# Output of a DFT surrogate for possibly hypothetical materials (not first-principles results)

* La6MgGa18Sb6 in R3: ML-DFT-r2SCAN highest plasma frequency ωp in any direction 3.04 eV
* CdCu3HgO5 in P21/c: ML-DFT-r2SCAN transverse elastic wave velocity vt 1.97 km s⁻¹
* Ag4Ge2Si5 in R-3m: ML-r²SCAN+rVV10 interband imaginary permittivity ε″ at 0.75 eV 26.0
* Lu3TaO6 in P2_1/c: ML-DFT-r2SCAN estimated volumetric deformation potential of the energy gap 0.89 eV
* K2Rb2SiO4 in P-1: ML-DFT-r2SCAN bulk modulus 37 GPa
* Ba2(BO3)Cl in P-3m1: ML-r²SCAN shifted to the HSE06 gap absorption threshold for vertical transitions at α = 10 μm⁻¹ 6.98 eV
* La3Al7Ge2Se11 in C2/m: ML-r²SCAN+rVV10 mh* (DOS) 1.50 m₀
* AlP in F-43m, O on Al's site: ML-DD-RSH-CAM (remark: further charges may be stable) (+/0) charge transition level below the CBM 1.48 eV
* interface between Sr(001) and LaScO3(100) (orthorhombic perovskite type): ML-r²SCAN+rVV10 (remark: this method failed a lab check) wetting angle 1 deg
* CaDyGaO5 in P-1: ML-r²SCAN shifted to the HSE06 gap absorption threshold for vertical transitions at α = 1 μm⁻¹ 5.49 eV
* CrGeSe in P-31m: ML-DFT-r2SCAN B/G 1.70
* Eu4H4Br3ClO4 in R-3m: ML-r²SCAN shifted to the HSE06 gap absorption threshold for vertical transitions at α = 10 μm⁻¹ 3.56 eV
* Ca3ScAl2AsS6 in I4/mmm: ML-r²SCAN+rVV10 estimated minimum direct band gap 0.92 eV
* MgNiO2 in P3m1: ML-r²SCAN+U estimated minimum direct band gap 3.56 eV
* Cs2SnBr4Cl2 in C2/m: ML-r²SCAN+rVV10 energy offset of the second conduction band from the first 3.53 eV
* Cr2P in Fddd: ML-DFT-r2SCAN absorptive part ε2 of the complex permittivity for 633 nm light 21.7
* CsNdHgS3 in Cmcm: ML-r²SCAN+rVV10 largest phonon DOS gap 26 cm⁻¹
* Ni6Sb2N in Fm-3m: ML-DFT-r2SCAN cohesive energy with SOC 4.17 eV per atom
* Sr4FeGa2S6F4 in P1: ML-DFT-r2SCAN ρ_calc 4.02 g cm⁻³
* SmRhSi in P4/nmm: ML-DFT-r2SCAN bandwidth of hyperbolic dispersion 0.000 eV
* KRbO2 in I-42m: ML-DFT-r2SCAN AU 1.08
* Ca5Ti21Bi13 in P-3: ML-DFT-r2SCAN best-axis ρλ 32.3 ×10⁻¹⁶ Ω m²
* Na2HgBr4 in P21/m: ML-r²SCAN+rVV10 ρ_calc 4.49 g cm⁻³
* C5H3NI2 in Fmm2: ML-r²SCAN+rVV10 shifted to the HSE06 gap absorption threshold for vertical transitions at α = 1 μm⁻¹ 3.54 eV
* La3Au3Zn in C2/m, neutral Zn monovacancy: ML-DFT-r2SCAN vacancy-induced change in total magnetic moment 0.000 μB
* SmPdTl in P-62m: ML-DFT-r2SCAN E_form (SOC) -0.75 eV per atom
* In4Se3S3 in Pmc21: ML-r²SCAN+rVV10 and r²SCAN average longitudinal optical (LO) phonon energy 22.8 meV
* CaPd2Pt in Pmmn: ML-DFT-r2SCAN interband imaginary permittivity ε″ at 1.25 eV 29.4
* NbSbO6 in R-3: ML-DFT-r2SCAN magnetic moment per atom 0.000 Bohr magnetons per atom
* Dy3Au3Bi4 in I-43d: ML-r²SCAN + SOC valence-band spin-splitting coefficient α 0.3291 eV Å
* Y2O3 in Pnma, Zr substituting for Y, Δμ at the growth limit of lowest defect ΔHf: ML-r²SCAN with HSE06 band edges (remark: further charges may be stable) formation energy at the VBM for charge state +1 -3.11 eV
* Cu4SnSb7Te7Se in P2_1/m: ML-r²SCAN+rVV10 smallest principal Drude plasma energy ħω_p 0.94 eV